{"formula": "Zn₀.₃₇₅Cd₀.₃₇₅Mg₀.₂₅Se/InGaP (In fraction 0.875) heterojunction (substrate: InP(110))", "xc": "ML-HSE06 with spin–orbit coupling", "remark": "this method failed a lab check", "Ev(Zn₀.₃₇₅Cd₀.₃₇₅Mg₀.₂₅Se) - Ev(In₀.₈₇₅Ga₀.₁₂₅P) [eV]": -0.66}
{"formula": "non-crystalline aluminum yttrium silicon oxide (Y/(Al+Y+Si) = 0.22, Si/(Al+Y+Si) = 0.22)", "xc": "ML-r2SCAN meta-GGA", "remark": "a learned potential made the glass", "estimated band gap including tail states [eV]": 4.42}
{"formula": "Si₃As₂S₆", "sg": "P6₃mc", "xc": "ML-rev-vdW-DF2", "estimated band gap [eV]": 1.08}
{"formula": "AlGaN (Al fraction 0.5625)/In₀.₁₂₅Al₀.₃₇₅Ga₀.₅N heterojunction (substrate: Al₀.₁₈₇₅Ga₀.₈₁₂₅N(0001))", "xc": "ML-HSE06 with spin–orbit coupling", "remark": "this method failed a lab check", "Ec(In₀.₁₂₅Al₀.₃₇₅Ga₀.₅N) - Ec(Al₀.₅₆₂₅Ga₀.₄₃₇₅N) [eV]": -0.64}